a-W₇₉B₁₃Ta₈ was studied in ML-r2SCAN meta-GGA (remark: a learned potential made the glass; the modulus is about 15% above a fully relaxed glass's), where its Young's modulus equals 240 GPa. Within ML-r²SCAN+rVV10, amorphous Bi40In35Ga18Ge7 oxide (remark: a learned potential made the glass) is found to have a Young's modulus of 68 GPa. non-crystalline In₀.₇₂Zr₀.₁₄La₀.₁₄O₀.₈₆₉N₀.₄₆₈ was studied in ML-r²SCAN+rVV10 (remark: a learned potential made the glass), where its Young's modulus equals 101 GPa. Within ML-r²SCAN+rVV10, amorphous Ta49Si35Hf16 oxide (remark: a learned potential made the glass) is found to have a Young's modulus of 81 GPa. amorphous Ti73Ta14Zr13 was studied in ML-r2SCAN meta-GGA (remark: a learned potential made the glass; the modulus is about 15% above a fully relaxed glass's), where its Young's modulus equals 84 GPa. Within ML-r²SCAN+rVV10, amorphous Fe24Si72Al4 at 2.811 g/cm³ (remark: a learned potential made the glass) is found to have a Young's modulus of 177 GPa. Within ML-r²SCAN+rVV10, non-crystalline 70.1SrO–29.9Sc₂O₃ (mol%) (remark: a learned potential made the glass) is found to have a Young's modulus of 75 GPa. Within ML-r²SCAN+rVV10, amorphous B64Al30O6 at 3.156 g/cm³ (remark: a learned potential made the glass) is found to have a Young's modulus of 399 GPa. non-crystalline 41SrO–37GeO₂–22MgO (mol%) was studied in ML-r²SCAN+rVV10 (remark: a learned potential made the glass), where its Young's modulus equals 68 GPa. Within ML-r²SCAN+rVV10, non-crystalline W₅₀Si₁₉N₂₄O₇ (mass density 2.638 g cm⁻³) (remark: a learned potential made the glass) is found to have a Young's modulus of 245 GPa. Within ML-r²SCAN+rVV10, non-crystalline 36.1Ta₂O₅–42.2HfO₂–10.9SrO–10.9ZrO₂ (mol%) (remark: a learned potential made the glass) is found to have a Young's modulus of 106 GPa. Within ML-r²SCAN+rVV10, non-crystalline Ge₂₉Sb₁₂Se₅₉ (remark: a learned potential made the glass) is found to have a Young's modulus of 20.6 GPa. Within ML-r²SCAN+rVV10, non-crystalline Ge₂₈Hf₁₅Te₅₇ (remark: a learned potential made the glass) is found to have a Young's modulus of 29.3 GPa. Within ML-r²SCAN+rVV10, amorphous Ti34As32Se34 (remark: a learned potential made the glass) is found to have a Young's modulus of 54 GPa. non-crystalline B (mass density 2.554 g cm⁻³) was studied in ML-r²SCAN+rVV10 (remark: a learned potential made the glass), where its Young's modulus equals 370 GPa. Within ML-r²SCAN+rVV10, non-crystalline B₂₆Si₃₇N₁₄C₂₃ (mass density 2.394 g cm⁻³) (remark: a learned potential made the glass) is found to have a Young's modulus of 187 GPa. Within ML-r²SCAN+rVV10, amorphous La93Ti7 oxide (remark: a learned potential made the glass) is found to have a Young's modulus of 78 GPa. Within ML-r2SCAN meta-GGA, amorphous P58B32Fe10 (remark: a learned potential made the glass; the modulus is about 15% above a fully relaxed glass's) is found to have a Young's modulus of 117 GPa. non-crystalline Al₀.₉₁La₀.₀₉O₀.₃₃₃N₀.₇₇₈ was studied in ML-r²SCAN+rVV10 (remark: a learned potential made the glass), where its Young's modulus equals 191 GPa. a-Ti₄₄Al₅₆ was studied in ML-r2SCAN meta-GGA (remark: a learned potential made the glass; the modulus is about 15% above a fully relaxed glass's), where its Young's modulus equals 124 GPa. non-crystalline Si₂₃Ge₆Te₄₂S₂₉ was studied in ML-r²SCAN+rVV10 (remark: a learned potential made the glass), where its Young's modulus equals 15.0 GPa. Within ML-r²SCAN+rVV10, non-crystalline 36.1Al₂O₃–35.4HfO₂–28.6ZrO₂ (mol%) (remark: a learned potential made the glass) is found to have a Young's modulus of 150 GPa. amorphous Ta58Bi20Sr13Ba9 oxide was studied in ML-r²SCAN+rVV10 (remark: a learned potential made the glass), where its Young's modulus equals 68 GPa. Within ML-r²SCAN+rVV10, non-crystalline 23.8Ga₂O₃–23La₂O₃–41.3ZnO–11.9Al₂O₃ (mol%) (remark: a learned potential made the glass) is found to have a Young's modulus of 90 GPa.